Please note that all values here are machine-learned estimates of the indicated method's results, not actual calculations or measurements. Some random noise has been added.

Evaluating the neutral complex binding energy for the nearest-neighbour configuration of one Pt atom in place of a host Ge atom and a single Cd atom replacing Ge in germanium with ML-estimated HSE06 gives 0.5 eV.
ML-estimated r2SCAN | the interface between Au(111) and TiO2-ended SrTiO3(001) (cubic perovskite structure) containing an amount of H equivalent to 0.17 ML (remark: not checked against measurements) | relaxed work of separation (cost per unit area of detaching the film, with the impurity on the more favourable face) | 0.1 J/m2
[ML-estimated r2SCAN] The best-site segregation energy for a single Mn interstitial at the interface of NbAu2 on Si(001) (remark: an idealized interface) is -1.76 eV.
The ML-estimated r2SCAN prediction for the work of adhesion (energy per area to part the interface into relaxed surfaces, leaving the impurity where the energy is lower) of the interface between Pd(111) and Hf-ended orthorhombic perovskite-type SrHfO3(101) containing a sheet density of 1.2e15 P atoms per cm² (remark: not checked against measurements) is 0.29 J/m2.
The ML-estimated HSE06 result for the cumulative binding energy of a cluster of one As and three In substituted next to a vacancy in silicon (remark: all defects neutral) is 6.51 eV.
